Surrogate-model predictions for possibly hypothetical materials:

| Compound | Symmetry | Functional | Remark | Result |
|---|---|---|---|---|
| cubic Ir2CdSe4 | P4_332, #212 | ML-DFT (r2SCAN) | - | r2SCAN-calculated ε_inf 13 |
| Al0.3125Ga0.6875P/In0.4375Al0.3125Ga0.25As interface on GaSb(001) | - | ML-HSE06+SOC | this method failed a lab check | conduction band offset ΔE_c (positive if lower in Al0.3125Ga0.6875P) 0.0 eV |
| Hf5Al2Zn2Si4C3 | R-3m | ML-DFT-PBEsol | - | modulus of rigidity (G) 92 GPa |
| (012)-oriented orthorhombic Ag3Ga8Al3TiSc3 surface | Immm, #71 | ML-DFT-PBEsol | - | E_vac − E_F 4.2 eV |